Surrogate-model predictions

We ran ML-predicted r2SCAN+rVV10 on orthorhombic FeAl3Si2(001)/orthorhombic TiGe2(010) and found that its work of separation is 2.3 J/m².